Surrogate-model predictions

Calculations on tetragonal Nb5Se4(100)/hexagonal MoC(11-20) with ML-predicted r2SCAN+rVV10 yield an interfacial work of separation of 1.75 J m⁻². Calculations on hexagonal Ti5Si3(10-11)/hexagonal Pt2B(0001) with ML-predicted r2SCAN+rVV10 yield an interfacial work of separation of 4.39 J m⁻². With ML-predicted r2SCAN+rVV10, we obtain for cubic LiBr(100)/β-NaN3(01-12) an interfacial work of separation of 0.28 J m⁻². Calculations on monoclinic TaAs2(20-1)/rhombohedral SrCN2(11-20) with ML-predicted r2SCAN+rVV10 (remark: this method failed a lab check: work of separation) yield an interfacial work of separation of 0.78 J m⁻². Calculations on rhombohedral Y2C(0001)/cubic KHgF3(100) with ML-predicted r2SCAN+rVV10 (remark: this method failed a lab check: work of separation) yield an interfacial work of separation of 5.91 J m⁻². Calculations on cubic Ir(100)/chalcopyrite CuAlTe2(001) with ML-predicted r2SCAN+rVV10 (remark: this method failed a lab check: work of separation) yield an interfacial work of separation of 3.31 J m⁻². With ML-predicted r2SCAN+rVV10, we obtain for Fm-3m YP(100) on Fd-3m LaPt2(110) an interfacial work of separation of 2.13 J m⁻². Calculations on monoclinic Ni3Sn4(100)/fcc Ag(100) with ML-predicted r2SCAN+rVV10 yield an interfacial work of separation of 2.03 J m⁻². Calculations on Pm-3m TiRu(110) on Pnma Ru2Si(100) with ML-predicted r2SCAN+rVV10 yield an interfacial work of separation of 4.94 J m⁻². Calculations on orthorhombic VB(010)/cubic YPd3(111) with ML-predicted r2SCAN+rVV10 yield an interfacial work of separation of 3.59 J m⁻². Calculations on orthorhombic Co2Si(001)/bcc Cr(100) with ML-predicted r2SCAN+rVV10 yield an interfacial work of separation of 3.88 J m⁻². Calculations on hexagonal NiSb(10-10)/monoclinic Ni3Sn4(20-1) with ML-predicted r2SCAN+rVV10 yield an interfacial work of separation of 1.65 J m⁻².